Predictions of a model fitted to DFT for possibly hypothetical materials (not calculations)

When LiZnCo4 (F-43m) is calculated with ML-DFT (r2SCAN), the magnetization is 1.08 T.
When VPb7Mn23KF48 (P1) is calculated with ML-r2SCAN+U, the magnetization is 0.18 T.